Estimates, from a fitted model

Columns: ML-estimated incompressibility [GPa]; ML-estimated energy of formation [eV/atom]; ML-estimated fusion temperature [K]; ML-estimated volume per atom [Å³]; ML-estimated thermal conductivity [W/(m K)]
Cd4B | 63 0.05 730 18.84 39.3
AlFe2C | 180 -0.17 1700 10.54 17.9
K2SeI6 | 14.0 -0.69 660 39.9 0.497
Zn0.4Fe0.6 | 122 -0.04 1200 13.05 19.4
Ba0.92Ni4Sb5.95Sn6.05 [Im-3, cubic] | 85 -0.33 1100 23.2 17.4
O7Pr2Ti2 | 169 -3.62 2000 12.41 1.76
EuIn | 33.8 -0.58 1200 31.2 13.6
NaRu2As2 | 70 -0.42 1400 17.68 11.8